Machine-learning estimates, not calculations

Ba on Ti's site next to interstitial H in anatase TiO2 in I41/amd was studied in estimated DFT-HSE06, where its E_b for neutral pair from neutral constituents (> 0 is attractive) equals 2.33 eV.